Neural-network predictions for known or invented materials (not first-principles results)

At the ML-DD-r²SCANH with spin-orbit coupling level, ErP₃O₉ in P2₁/m (remark: 4f levels left out) shows a predicted VBM–CBM gap of 10.16 eV. At the ML-r²SCAN level, platinum tin germanide (Pt₂SnGe₂) in I4mm shows a resistivity ρ at 300 K of 23.3 μΩ cm. According to ML-r²SCAN, a film of NbB on CdS(101̄0) has an areal energy density of the interface of 1.19 J/m². According to ML-r²SCAN, niobium vanadium oxide (NbV₂O₇) in Pa3̄ has a formation enthalpy of -2.66 eV/atom. At the ML-r²SCAN+rVV10 level, tetragonal TiAl(101) deposited on hexagonal CdSe(101̄0) (remark: this method failed a lab check) shows a work of interfacial separation of 1.44 J/m². According to ML-r²SCAN+rVV10 with HSE06 band edges, Pm on Cd's site in CdAlSbTe in R3m (remark: further charges may be stable; 4f levels left out) has a trap level E_t − E_v (0/+1) of 1.64 eV. According to ML-r²SCAN with HSE06 band edges, Nd on Ba's site in BaZr(SbO4)2 in P-1 (in the growth that favours it most) (remark: further charges may be stable) has a defect formation energy E^f for a mid-gap Fermi level of -0.03 eV. According to ML-GGA-PBEsol, cadmium bismuth oxide (Cd₄Bi₂O) in P4/nmm has a resistivity ρ at 300 K of 67 μΩ cm.